Machine-learning estimates, not calculations

La occupying one Al site with C at an interstitial site as its nearest neighbour in wurtzite AlN was studied in surrogate HSE06, where its binding energy (positive if they attract) (La_Al(0) + C_i(+1) → La_Al–C_i(+1)) equals 0.63 eV.

Within ML-HSE06, a single S atom replacing O and the Li_Be substitutional defect on neighbouring sites in wurtzite BeO (space group P63mc) is found to have a binding energy (positive if they attract) (Li_Be(0) + S_O(+2) → Li_Be–S_O(+2)) of 2.16 eV.

Within surrogate HSE06, Ca on B's site next to F on N's site in BN (space group F-43m) is found to have a fixed-charge binding energy for Ca_B(-1) + F_N(+2) → Ca_B–F_N(+1) of 3.71 eV.

The first-neighbour pair formed by Ta at a site normally held by Si and the Sr-on-Si substitution in β-Si3N4 was studied in ML-predicted HSE06, where its binding energy for E_F pinned at the valence band's top equals 0.23 eV.

Interstitial Li next to interstitial Si in diamond cubic Si (space group Fd-3m) was studied in estimated HSE06, where its binding energy (positive if they attract) (Li_i(+1) + Si_i(+2) → Li_i–Si_i(+3)) equals -0.4 eV.

Within ML-HSE06, a complex of fluorine at an oxygen site and antimony on the zirconium site in Hf0.5Zr0.5O2 in hafnia's polar orthorhombic form, with Hf and Zr in alternate (001) planes is found to have an association energy for F_O(0) + Sb_Zr(-2) → F_O–Sb_Zr(-2) of 0.84 eV.

Ge on Si's site next to vanadium (V, which isn't a vacancy) on Si's site in 3C-SiC (space group F-43m) was studied in estimated HSE06, where its pairing energy (E_F at the VBM, isolated defects minus complex) equals -0.01 eV.

Cd on Ge's site next to Mg on Ge's site in argutite (GeO2) was studied in estimated HSE06, where its neutral complex dissociation energy equals 1.27 eV.

Within ML-estimated HSE06, a nearest-neighbor pair of an extra, interstitial nickel atom and an extra, interstitial carbon atom in m-HfO2 is found to have a binding energy for C_i(+4) + Ni_i(+1) → C_i–Ni_i(+5) of -0.86 eV.

The P_Si substitutional defect as a nearest neighbour of Zn at a site normally held by Si in low quartz (SiO2) was studied in ML-HSE06, where its pair binding energy at total charge 0 equals 1.63 eV.

Lu on the Y sublattice with interstitial H as its nearest neighbour in bixbyite Y2O3 was studied in ML-predicted HSE06, where its pair binding energy at total charge +1 equals 0.06 eV.

La on Al's site next to interstitial Co in α-Al2O3 was studied in ML-HSE06, where its pair binding energy for a Fermi level at the valence band's top equals -0.62 eV.

A vacancy on the Sb site paired with a C_i interstitial in zinc-blende GaSb was studied in ML-HSE06, where its binding energy at E_F = the valence band's top equals 2 eV.

Within ML-estimated HSE06, a Ca_Ga substitution next to Mo replacing a Ga atom in β-Ga2O3 is found to have a binding energy (positive if they attract) (Ca_Ga(-1) + Mo_Ga(+3) → Ca_Ga–Mo_Ga(+2)) of 1.31 eV.

Substitutional Ga on the Zr sublattice next to S in place of one O atom in monoclinic ZrO2 (space group P21/c) was studied in ML-predicted HSE06, where its defect-pair binding energy for Ga_Zr(-1) + S_O(0) → Ga_Zr–S_O(-1) equals 1.25 eV.

Substitutional gallium on the zinc sublattice paired with tellurium in place of one oxygen atom in B4 ZnO was studied in ML-HSE06, where its binding energy (positive if they attract) (between neutral defects) equals 0.05 eV.

Within estimated HSE06, the 1NN complex of the Sn-on-Ga substitution with a single W atom replacing Ga in alpha-GaN is found to have a binding energy with the Fermi level at the valence band's top of -1.44 eV.

Within estimated HSE06, interstitial Cu next to interstitial H in ZnTe (space group F-43m) is found to have a neutral binding energy of 2.88 eV.

Within ML-estimated HSE06, the first-neighbour pair formed by an extra Cu atom between lattice sites and the O-on-S substitution in bulk 2H-WS2 is found to have an equilibrium binding energy at the conduction band's bottom of 0.19 eV.

Fe on Zn's site next to Si on Zn's site in crystalline InGaZnO4, with Ga and Zn ordered in rows was studied in surrogate HSE06, where its binding energy (positive if they attract) (Fermi level at the conduction band's bottom) equals 0.13 eV.

The Se_O-Sn_Sr complex in tetragonal SrTiO3 was studied in ML-estimated HSE06, where its binding energy for Se_O(0) + Sn_Sr(+2) → Se_O–Sn_Sr(+2) equals 0.5 eV.

The 1NN complex of the F interstitial with a single In atom replacing Ga in zinc-blende GaAs (space group F-43m) was studied in estimated HSE06, where its binding energy, neutral complex from neutral partners equals 0.01 eV.

Within ML-estimated HSE06, the 1NN complex of Sc occupying one Si site with substitutional B on the Ge site in SiGe, ordered as zinc blende (the real alloy is random) is found to have a binding energy with pair and constituents neutral of -0.04 eV.

Within ML-estimated HSE06, the Be_Mg-F_i pair in rock-salt MgO is found to have a neutral complex dissociation energy of 0.96 eV.